Machine-learning estimates, not calculations

- m-HfO2, Mg on the Hf site beside K substituting for Hf: ML-estimated HSE06 (remark: shallow levels aren't counted) ε(-3/-4) above the valence band maximum 2.7 eV